Machine-learning estimates, not calculations

Ga2O3, Si_i(+2), β-phase
functional: ML-predicted HSE06
migration barrier: 1.06 eV

ZrO2 (space group P42/nmc), Sc_Zr-V_Zr pair in the -5 charge state, tetragonal
functional: ML-r2SCAN
migration barrier: 2.98 eV

Al2O3 (space group C2/m), P_O–V_O complex [+1], θ-phase
functional: ML-predicted HSE06
rate-limiting migration barrier: 2.83 eV

Ta (space group Im-3m), C_Ta with a neighbouring V_Ta, bcc
functional: surrogate r2SCAN
migration barrier: 1.66 eV

ZnSe (space group F-43m), Se-site S with an adjacent Se vacancy carrying total charge 0, zinc-blende
functional: surrogate r2SCAN
migration barrier: 2.2 eV

SiC (space group P63mc), Cu migration by the vacancy mechanism, 4H, on C's site, paired with a vacancy of C, charge +1
functional: ML-r2SCAN
rate-limiting migration barrier: 3.78 eV

orthorhombic NiSi, Ag substituting Si and migrating via a Si vacancy
functional: ML-estimated r2SCAN
migration barrier: 1.86 eV

monoclinic HfO2, Ru on interstitial sites, q = +1
functional: ML-estimated r2SCAN
long-range migration barrier: 3.13 eV

Sc2O3, Br_int with charge +3, bixbyite
functional: surrogate HSE06
migration barrier: 2.04 eV

In2O3 (space group Ia-3), Ag migration by the interstitial mechanism, bixbyite, charge +2
functional: surrogate HSE06
migration enthalpy: 0.82 eV